A fitted model's guesses (not calculations).

When La2InGe2 (space group P4/mbm, no. 127) is calculated with ML-r2SCAN, the ρ(300 K) is 65 uOhm cm. When Au3In on 6H-SiC(0001) is calculated with ML-r2SCAN, the interfacial energy is 1.44 J m-2. We ran ML-r2SCAN and HSE06 on CuSO4 (space group Pnma, no. 62) and found that its static k value is 7.7. We ran ML-r2SCAN on the (10-14) AlZnO3 surface (space group R-3, no. 148) and found that its γ_surf is 1.03 J m-2. When amorphous Sr33La32Si25Ta10 oxide is calculated with an ML model of a learned potential, the mass density is 5.09 g/cm3. When a film of cubic GaSb(110) on orthorhombic SrBi2Ta2O9(100) is calculated with ML-r2SCAN+rVV10 (remark: this method failed a lab check), the separation work is 0.95 J m-2. We ran ML-r2SCAN on the (110) NdCr4Rh8 surface (space group I4/mmm, no. 139) and found that its work function φ is 4.01 eV. We ran ML-r2SCAN on RbNa2NiO2 (space group I4/mmm, no. 139) and found that its bulk modulus K is 44.3 GPa. We ran ML-r2SCAN+rVV10 with HSE06 band edges on AgMg(110) on LiYF4(101) (scheelite structure) and found that its Schottky barrier Φn is 2.92 eV. When Fr3NaF4 (space group C2/m, no. 12) is calculated with ML-r2SCAN, the formation energy is -2.78 eV per atom. We ran ML-r2SCAN on amorphous Ti16.3Ta11.8Al3.8O68 (remark: a learned potential made the glass) and found that its static dielectric constant is 21.4. When Fr2NaTlF6 (space group Fm-3m) is calculated with ML-HSE06, the estimated band gap is 5.37 eV. We ran ML-r2SCAN+rVV10 on a dilute Pt solute in Sn (space group R-3m) and found that its enthalpy of solution from the pure element is -0.07 eV. We ran ML-r2SCAN on the (110) surface of Na2LaY3Zr3 (space group I4/mmm) and found that its work function φ is 3.05 eV. We ran ML-HSE06 on amorphous GeSiSbSe (atomic ratio Ge:Si:Sb:Se = 19:15:15:51) (remark: a learned potential made the glass) and found that its estimated Eg excluding tail states is 1.93 eV. When CsRbAuCl (space group Cm) is calculated with ML-r2SCAN+rVV10, the formation energy is -1.28 eV per atom.